README: all listed values are machine-learned estimates of what the stated method would give and should not be cited as calculations or measurements. Some random noise has been added.

Note on a single niobium interstitial trapped by a single Be2V defect in Si: interstitial trapping energy (energy before capture minus energy after, neutral charge states throughout) with ML-DFT-HSE06 is about 2.45 eV.
Entry for a nearest-neighbor V$_{O}$–Na$_{Ti}$ pair in rutile TiO$_{2}$: ML-DFT-HSE06 pair binding energy (neutral pair from neutral constituents, positive = bound) = 4.96 eV.
Applied to La-site In complexed with a W interstitial in hexagonal La2O3, ML-DFT-HSE06 gives the E_b for neutral defects (energy released on pairing) as 2.1 eV.
Note on phosphorus on a host lattice site at the boundary between Si(001) and a film of Zr0.9Al0.1O1.95 (remark: an idealized interface; a learned potential made the glass): segregation energy per atom (most stable interface position minus a position inside the semiconductor) with ML-DFT-r2SCAN is about -0.75 eV.
The ML-DFT-r2SCAN prediction for the segregation energy (energy change on moving the dopant from inside the semiconductor to its most stable interface site) of the Al0.6Nd0.4O1.5/Si(001) heterointerface hosting substitutional indium (remark: an idealized interface; a learned potential made the glass) is 0.1 eV.
The ML-DFT-r2SCAN result for the interfacial segregation energy of a single tungsten interstitial located at the Si(111)/Bi boundary (remark: an idealized interface) is -0.1 eV.
The interfacial segregation energy (energy at the preferred interface site, taking the semiconductor interior as zero) for a substitutional carbon atom at the junction of PtGe2 and Si(001) (remark: an idealized interface), according to ML-DFT-r2SCAN, is -1.0 eV.
With ML-DFT-HSE06, the binding energy (positive if they attract) (between neutral defects) for Zn_{Ge}–Br_{Si} in zinc-blende Si0.5Ge0.5 (#216, modeled as an ordered alloy) is about 2.6 eV.
As for Bi on Sb's site next to interstitial Cr in zinc-blende GaSb (F-43m), the binding energy Eb for neutral defects (positive means attraction) with ML-DFT-HSE06 comes out at 0.2 eV.
According to ML-DFT-r2SCAN, the interfacial work of separation for Os(0001) on W-terminated WC(0001) (tungsten carbide structure) with 6.8e14 atoms/cm² of oxygen where the two meet (remark: not checked against measurements) equals 2.1 J/m^2.
What does ML-r2SCAN+rVV10 give for the impurity-modified work of separation of the Cd(0001)/Al-terminated Ti2AlN(0001) (211 MAX structure) junction incorporating an amount of hydrogen equivalent to 0.43 ML (remark: this method has passed no lab check, and failed one on pairs that react)? 1.09 J/m^2.
For one zirconium atom in an interstitial position at the interface that Ge(001) forms with GdSi (remark: an idealized interface), we find the ML-DFT-r2SCAN segregation energy (negative when the best interface site is more stable than a site inside the semiconductor) to be -4.6 eV.
